Formula & Space group & System & Theory & Remark & Result \\
\hline
CdMn2MoO6 & #4 & - & ML-r2SCAN+U & - & formation enthalpy -1.9 eV/atom \\
Y3BiO3 & #12 & Cr-for-Y substitution (CrY), optimal growth conditions for forming the defect & ML-r2SCAN with HSE06 band edges & further charges may be stable & formation energy (E_F = E_g/2) 1.0 eV \\
Be/InAs(110) interface & - & - & ML-r2SCAN & - & interface energy per unit area 1.6 J/m2 \\
BaSnO3/LaLu0.75Y0.25O3 on BaHf0.75Ti0.25O3(001) & - & - & an ML model of a dielectric-dependent hybrid + SOC & this method failed a lab check & conduction band offset E_c(LaLu0.75Y0.25O3) − E_c(BaSnO3) 3.9 eV \\